Within ML-r2SCAN+rVV10, CoGe(001) grown on SnO₂(100), fit 2 (remark: this method failed a lab check) is found to have an interfacial work of separation of 1.93 J/m². Within ML-r²SCAN, crystalline Cr₃Ir/a-ZrO₂ (remark: a learned potential made the glass; this method failed a lab check) is found to have a metal gate effective work function of 4.22 eV. Within ML-HSE06 + SOC, In0.0625Al0.9375As/In0.4375Ga0.5625As on GaSb(001) (remark: this method failed a lab check) is found to have a VBM of the first layer relative to the second layer of -0.36 eV. Within ML-r²SCAN, an YAs₃Se₆(1 1 0) slab (Pmn2₁) is found to have an ionization energy of 5.55 eV. Within ML-r2SCAN+rVV10, CoPt(100) grown on CoF₂(100) (remark: this method failed a lab check) is found to have an interfacial work of separation of 1.22 J/m². YPu₄O₁₀ (I4/m) was studied in ML-r²SCAN, where its formation energy from the elements equals -3.58 eV per atom. Within ML-HSE, AgBiCo₂F₈ (Cmmm) is found to have an estimated energy gap of 3.64 eV. La₃YGe₂C (Immm) was studied in ML-r²SCAN, where its estimated energy gap equals 0.00 eV. Interstitial Co in Bi2Mo3O12 (P21/c) was studied in an ML model of the study of a defect (r2SCAN, against HSE06's band edges) (remark: further charges may be stable), where its formation energy of the defect with the Fermi level at mid-gap, under growth conditions that favour it equals -0.09 eV. Within ML-r2SCAN+rVV10, RbAuH3 (I4/mmm) (at 300 K) is found to have a monoisotopic lattice thermal conductivity of 1.86 W/m·K. amorphous Al36S45Se19 was studied in ML-r²SCAN (remark: a learned potential made the glass), where its static dielectric constant equals 8.6. Within ML-HSE, amorphous Al₂O₃-SiO₂-Sc₂O₃ (37.4 mol% SiO₂ and 6.5 mol% Sc₂O₃, balance Al₂O₃) (remark: a learned potential made the glass) is found to have an estimated E_gap (incl. tail states) of 5.52 eV. Within ML-r²SCAN, the dilute limit of Ta doping in face-centered cubic platinum is found to have a solution energy relative to the elemental solute of -3.84 eV. BaAgSbSe3 (C2/c) was studied in ML-r2SCAN and r2SCAN+rVV10, where its electronic contribution to the dielectric constant equals 8.2. The (001) surface of Na2PaPuS4 (P2/m) was studied in ML-r2SCAN+D4, where its E_surf equals 0.58 J/m². Hf3Mg9Ni3SnO20 (P4/nmm) was studied in ML-r2SCAN+U, where its formation energy from the elements equals -2.83 eV per atom.